formula	symmetry	functional	remark	highest phonon wavenumber at q = 0 (without LO–TO splitting) [cm^-1]
Te4Zr5	I4/m, tetragonal	ML-DFT (r2SCAN)	without LO-TO splitting	217
Al3As2LaO5Te	P4/nmm, tetragonal	ML-DFT (r2SCAN)	without LO-TO splitting	819
B2BeN3NdO	P31c, trigonal	ML-DFT (r2SCAN)	without LO-TO splitting	1217
As2In3P	P3m1, trigonal	ML-DFT (r2SCAN)	without LO-TO splitting	305
CuPd2S4	Fd-3m, cubic	ML-r2SCAN+rVV10	without LO-TO splitting	370
Br5K2Pr	Pnma, orthorhombic	ML-r2SCAN+rVV10	without LO-TO splitting	173
Bi3(BO3)Se3	Amm2	ML-DFT (r2SCAN)	without LO-TO splitting	1344
MgMn4Cu7S2O14	Fddd	ML-r2SCAN+U	without LO-TO splitting	860
Cu2GeO5	C2/c, monoclinic	ML-DFT (r2SCAN)	without LO-TO splitting	784
Ba2Lu3MnSe9Tl3	P2/m, monoclinic	ML-r2SCAN+rVV10	without LO-TO splitting	198
BiCo2FeO6	R3	ML-r2SCAN+U	without LO-TO splitting	643
BaO6TaV	P312, trigonal	ML-DFT (r2SCAN)	without LO-TO splitting	757
AgCa2F8La	I4/mmm, tetragonal	ML-DFT (r2SCAN)	without LO-TO splitting	409
ordered ZnTe0.5S0.5	Cm, monoclinic	ML-DFT (r2SCAN)	without LO-TO splitting	294
CsNaSbTl	R3m, rhombohedral	ML-DFT (r2SCAN)	without LO-TO splitting	151
Ni3S8V2	Pbam, orthorhombic	ML-DFT (r2SCAN)	without LO-TO splitting	440
CoGaGd2O6	I4/m, tetragonal	ML-r2SCAN+U	without LO-TO splitting	698
Co2Ti	Fd-3m, cubic	ML-DFT (r2SCAN)	without LO-TO splitting	377
AlO6TaZr	P4_2nm, tetragonal	ML-DFT (r2SCAN)	without LO-TO splitting	844
Zn3CrN4	Pn-3	ML-DFT (r2SCAN)	without LO-TO splitting	833
BaC2N2S2	C2/m, monoclinic	ML-r2SCAN+rVV10	without LO-TO splitting	2173
F2Na4O	I4/mmm, tetragonal	ML-DFT (r2SCAN)	without LO-TO splitting	427
Fe4Mn8Y	Cm, monoclinic	ML-DFT (r2SCAN)	without LO-TO splitting	307
ordered Si0.5Sn0.5NiO3	P-1, triclinic	ML-r2SCANh	without LO-TO splitting	908